Properties predicted by machine learning (not first-principles results).

With ML-r2SCAN, we obtain for the (11-21) surface of Ta2C [P-31m] an adsorption energy of H by r2SCAN of -1.4 eV.

Calculations on the Sb–La antisite pair in lanthanum monoantimonide [Fm-3m, No. 225] (charge: 0) with ML-r2SCAN+rVV10 yield an energy to exchange two nearby atoms of 7.5 eV.